Output of a DFT surrogate for possibly hypothetical materials (not simulated directly):

Calculations on Ca3Ni2Ag4 [C2/m, no. 12] with ML-r2SCAN yield a plasma frequency of 3.96 eV.
Calculations on In2Ti2O5 [Cm] with ML-r2SCAN yield a formation energy of -2.49 eV per atom.
With ML-r2SCAN, we obtain for ZrTa2 on In2AsP(001) an interface energy of -0.95 J/m².
Calculations on S0.84Te0.16 glass with ML-r2SCAN+rVV10 (remark: a learned potential made the glass) yield a formation energy of 0.12 eV/atom.
Calculations on ZnAl3GeN5 [P1, no. 1] with ML-HSE06 yield an estimated band gap of 4.53 eV.
Calculations on Ba0.37Lu0.35Sc0.28O1.32 glass with ML-r2SCAN+rVV10 (remark: a learned potential made the glass) yield a formation energy of -3.46 eV/atom.
With ML-HSE06, we obtain for Rb4Ba6Np3Ru3O24 [Imm2] an estimated band gap of 1.77 eV.
Calculations on monolayer HfSe2 on VTe2 with ML-r2SCAN+rVV10 with HSE06 band edges (remark: this method failed a lab check) yield an electron barrier of 0.27 eV.
With ML-r2SCAN+rVV10, we obtain for Cd3Se2Te [Cc, no. 9] a mean lattice thermal conductivity with one isotope of each element at 300 K by the Boltzmann equation in r2SCAN of 3.3 W/(m K).
With ML-r2SCAN, we obtain for CaCO3·H2O [P31, no. 144] a static dielectric constant of 7.2.
With ML-r2SCAN, we obtain for SrMg2Cu2Ge2 [R-3m, no. 166] a plasma frequency of 3.79 eV.
Calculations on Ge2UBr [P21/m, no. 11] with ML-HSE06 yield an estimated band gap of 0.00 eV.
Calculations on the ML HfS2/TaC (100) interface with ML-r2SCAN+rVV10 yield a unrelaxed work of separation of 1.04 J/m².
Calculations on the Cu_Na defect in FrNa2P [Pmmn, no. 59] with ML-DD-RSH-CAM (remark: further charges may be stable) yield a transition level above valence band (+1/0) of 0.73 eV.
Calculations on amorphous As28Se72 with ML-r2SCAN+rVV10 (remark: a learned potential made the glass) yield a Young's modulus of 13.6 GPa.
With ML-r2SCAN, we obtain for the ZrIr3/GaSb (110) metal-semiconductor junction an interface energy of 0.66 J/m².
Calculations on K10Sr2Mg3Si10Ni5O35 [P312] with ML-r2SCAN+U yield an estimated band gap of 4.13 eV.
Calculations on YAgO2 (10-14) [R-3m, no. 166] (from the bulk band edges) with ML-HSE06 yield an ionization potential of 5.61 eV.
With ML-r2SCAN, we obtain for Mg and Zr on each other's sites in ZrMg2 [P63/mmc, no. 194] (charge: 0) an energy to exchange two nearby atoms of 0.89 eV.
With ML-HSE06 + SOC, we obtain for Ge/Si0.78125Ge0.1875Sn0.03125, (001) orientation, at the in-plane lattice constant of Ge0.9S0.1 (remark: this method failed a lab check) a hole barrier from the first layer into the second of 0.44 eV.
Calculations on Ba2Al5Zn2Cr3Au3F30 [P312] with ML-r2SCAN+U (remark: without LO-TO splitting) yield a highest zone-center phonon frequency of 688 cm⁻¹.
With ML-r2SCAN, we obtain for RuCo3 [Pm-3m, no. 221] a formation energy of 0.20 eV per atom.
With ML-r2SCAN, we obtain for a dilute Ba solute in Cu a heat of solution from its element of 4.31 eV.
Calculations on Sn2SiO6 [P6322, no. 182] with ML-r2SCAN+rVV10 yield a mean electron effective mass of 0.29 electron masses.
With ML-r2SCAN with HSE06's shift, we obtain for amorphous Ta20Ge80 (remark: a learned potential made the glass; this method failed a lab check) an estimated Tauc gap of 1.25 eV.
With ML-r2SCAN, quasi-harmonic to first order, we obtain for Ca3CdCo8O16 [Fd-3m, no. 227] a mean linear thermal expansion at 300 K by r2SCAN of 5.6 10⁻⁶/K.
Calculations on Li3PO4 (110) covered by Pd (001) with ML-r2SCAN+rVV10 with HSE06 band edges yield an electron barrier of 5.02 eV.
Calculations on ScGa7Co3Bi21O48 (001) [P4/nmm, no. 129] (from the bulk band edges) with ML-HSE06 yield an ionization potential of 5.60 eV.
Calculations on the InP3/BP (001) metal-semiconductor junction with ML-r2SCAN with HSE06 band edges (remark: this method failed a lab check) yield an electron barrier of 0.92 eV.
With ML-r2SCAN, we obtain for Sc11Co2Al3 [Pm-3m, no. 221] an estimated band gap of 0.00 eV.
Calculations on Mo0.75B0.12O0.07H0.06 glass (mass density 2.249 g cm⁻³) with ML-r2SCAN+rVV10 (remark: a learned potential made the glass) yield a formation energy of 0.12 eV/atom.
With an ML model of a dielectric-dependent hybrid + SOC, we obtain for K0.5Ag0.5TaO3/CaHfO3 on PbTiO3(001) (remark: this method failed a lab check) a hole barrier from the first layer into the second of 0.53 eV.